Calculated results with some random noise added

Q: What does approximate HSE06 give for the +2 state of the interstitial Ge atom in bulk 2H-WSe2 (remark: r2SCAN's barrier changed by -0.14 eV from the smaller supercell to the larger, so it may not be converged in the cell's size)?
A: The activation energy for migration (within the (0 0 1) plane) is 1.18 eV.

Task: estimate the approximate HSE06 result for Al_int [+3] in rutile TiO2.
Answer: migration barrier (along [0 0 1]) 0.72 eV

Q: What does approximate r2SCAN give for the +1 state of H in interstitial configuration in diamond?
A: The migration enthalpy (in all three dimensions) is 0.2 eV.

Task: estimate the approximate HSE06 result for Ti on Al's site next to Zn on Al's site in w-AlN.
Answer: neutral binding energy 3.39 eV

Task: estimate the approximate HSE06 result for La occupying one Hf site directly beside the Sn_Hf substitutional defect in monoclinic HfO2 (remark: the host may rearrange around La_Hf–Sn_Hf(+1)).
Answer: transition level above valence band (+1/0) 0.37 eV

Q: What does approximate HSE06 give for the first-neighbour pair formed by a vacancy on the Si sublattice and a single P atom replacing Si in zircon, ZrSiO4 (remark: the host may rearrange around P_Si–v_Si(+3); P_Si–v_Si(+3) has rearranged away from the named sites; the host may rearrange around P_Si–v_Si(+2); P_Si–v_Si can rearrange into a lower defect; a lower state of P_Si–v_Si(+2) may be missing; a lower state of P_Si–v_Si(+3) may be missing)?
A: The position of the +3/+2 level above the VBM is 0.05 eV.

Task: estimate the approximate HSE06 result for a nearest-neighbor pair of an O_i interstitial and an O interstitial in Hf0.5Zr0.5O2 in hafnia's polar orthorhombic form, with Hf and Zr in alternate (001) planes.
Answer: pair binding energy (O_i(0) + O_i(0) → O_i–O_i(0)) 0.87 eV

Task: estimate the approximate HSE06 result for an empty Ga lattice site immediately neighbouring Fe at a site normally held by Ga in wurtzite GaN (P63mc).
Answer: binding energy of the pair in charge state +1 0.36 eV

Task: estimate the approximate HSE06 result for one F atom in place of a host O atom directly beside the F interstitial in α-quartz SiO2.
Answer: energy of the 0/-2 transition above the valence band top 6.94 eV

Q: What does approximate HSE06 give for a nearest-neighbor pair of a vacant Si site and Al substituting for Si in diamond cubic Si (Fd-3m)?
A: The binding energy (positive if they attract) (between neutral defects) is 1.44 eV.

Task: estimate the approximate HSE06 result for migration of interstitial K in GeO2 (P3121) (α-quartz, charge +1).
Answer: migration barrier (along [0 0 1]) 0.32 eV

Q: What does approximate HSE06 give for a complex of substitutional Be on the Ga sublattice and Li on the Ga site in β-Ga2O3 (remark: the host may rearrange around Be_Ga–Li_Ga(+1))?
A: The ε(+1/0) referenced to the valence band edge is 0.78 eV.

Task: estimate the approximate HSE06 result for a Si vacancy paired with a F atom at an interstitial site in zinc-blende SiGe (F-43m) (an ordered alloy) (remark: v_Si–F_i(0) can rearrange into a lower defect; F_i can rearrange into a lower defect).
Answer: binding energy of the neutral pair 1.63 eV

Q: What does approximate HSE06 give for Si on Hf's site next to a vacancy of Hf in HfSiO4 (I41/amd) (remark: the host may rearrange around Si_Hf–v_Hf(+1))?
A: The +1/0 level, VBM-referenced is 1.02 eV.

Task: estimate the approximate HSE06 result for a nearest-neighbor pair of magnesium substituting for scandium and aluminum at a scandium site in cubic Sc2O3 (Ia-3) (remark: the host may rearrange around Al_Sc–Mg_Sc(+1); the host may rearrange around Mg_Sc(+1)).
Answer: energy released by the reaction Al_Sc(0) + Mg_Sc(+1) → Al_Sc–Mg_Sc(+1) 0.21 eV

Task: estimate the approximate HSE06 result for F in place of one O atom paired with substitutional N on the O sublattice in α-Al2O3 (remark: F_O–N_O(+4) may not be converged; the host may rearrange around F_O–N_O(+4)).
Answer: binding energy of the pair in charge state +4 -0.67 eV

Task: estimate the approximate HSE06 result for a pair made of Si-site vanadium and the F interstitial in 4H-carborundum.
Answer: double acceptor level (-1/-2) above Ev 2.6 eV

Q: What does approximate HSE06 give for the C_S substitutional defect with Ta on the Mo sublattice as its nearest neighbour in molybdenite (MoS2) (P63/mmc)?
A: The defect-pair binding energy for C_S(-1) + Ta_Mo(-1) → C_S–Ta_Mo(-2) is -0.76 eV.

Q: What does approximate HSE06 give for Ga substituting for As and Se occupying one As site on neighbouring sites in zinc-blende GaAs?
A: The binding energy (positive if they attract) (Ga_As(-1) + Se_As(+1) → Ga_As–Se_As(0)) is 0.24 eV.

Task: estimate the approximate HSE06 result for the C-on-O substitution immediately neighbouring C on the O sublattice in monoclinic ZrO2 (P21/c) (remark: a level of C_O–C_O may be missing).
Answer: association energy for C_O(-2) + C_O(+3) → C_O–C_O(+1) 5 eV

Task: estimate the approximate HSE06 result for Sn occupying one Ga site immediately neighbouring Mg occupying one Zn site in crystalline InGaZnO4, with Ga and Zn ordered in rows.
Answer: association energy for Mg_Zn(0) + Sn_Ga(+1) → Mg_Zn–Sn_Ga(+1) 0.05 eV

Task: estimate the approximate r2SCAN result for F on interstitial sites carrying total charge -1 in ZnS (zinc-blende).
Answer: migration energy (in all three dimensions) 0.98 eV

Q: What does approximate r2SCAN give for Mn_int(+2) in SrTiO3 (I4/mcm) (tetragonal, unpaired electrons: 3) (remark: If the spin changes on the way, to 5 unpaired electrons, the barrier in r2SCAN in the smaller cell could be as low as 1.53 eV)?
A: The energy barrier for diffusion (excluding formation) (in all three dimensions) is 1.91 eV.

Task: estimate the approximate r2SCAN result for the +1 state of K interstitial in BN (P63/mmc) (hexagonal).
Answer: migration barrier (within the (0 0 1) plane) 0.35 eV

Q: What does approximate r2SCAN give for Hf on the La site paired with a La vacancy in charge state -2 in La2O3 (hexagonal)?
A: The migration barrier (within the (0 0 1) plane) is 1.62 eV.

Q: What does approximate HSE06 give for a gallium vacancy beside substitutional silicon on the antimony sublattice in cubic GaSb (remark: Si_Sb–v_Ga can rearrange into a lower defect)?
A: The binding energy of the -1 complex is -0.19 eV.

Q: What does approximate r2SCAN give for In interstitial in charge state +1 in ZnSe (zinc-blende)?
A: The activation energy for migration (in all three dimensions) is 0.54 eV.

Q: What does approximate r2SCAN give for Ga atom at an interstitial site carrying total charge +3 in rhombohedral LiTaO3?
A: The migration barrier (within the (0 0 1) plane) is 2.07 eV.

Q: What does approximate HSE06 give for the O_S substitutional defect next to substitutional Re on the W site in 2H-WS2 (P63/mmc) (remark: the donor level of Re_W is probably too deep)?
A: The binding energy for E_F pinned at mid-gap is -0.61 eV.

Q: What does approximate r2SCAN give for diffusing C interstitials with charge +4 in Y3Al5O12 (garnet)?
A: The migration barrier (in all three dimensions) is 1.95 eV.

Task: estimate the approximate HSE06 result for La on Ca's site next to interstitial F in CaF2 (Fm-3m).
Answer: energy gain upon La_Ca(+1) + F_i(-1) → La_Ca–F_i(0) 0.51 eV

Q: What does approximate r2SCAN give for the +1 state of Au_i in Y2O3 (Ia-3) (bixbyite)?
A: The migration enthalpy (in all three dimensions) is 0.88 eV.